Crystal & Functional & Remark & Result \\
\hline
Mo$_5$Ge$_3$(110) on CdAs$_2$(100), lattice match 3 & ML-r2SCAN+rVV10 & this method failed a lab check & interface separation energy 2.14 J/m2 \\
ReB$_2$/CdTe(001) & ML-r²SCAN & - & interface energy 2.68 J/m2 \\
Ir$_2$Si/β-Ga$_2$O$_3$(001) & ML-r2SCAN with HSE06 band edges & this method failed a lab check & n-type barrier height 0.51 eV \\
Mo-terminated Mo$_3$Si(001) (A15 structure)–CuZn(110) interface & ML-r2SCAN+rVV10 & this method failed a lab check & work of interfacial separation per unit area 3.20 J/m2 \\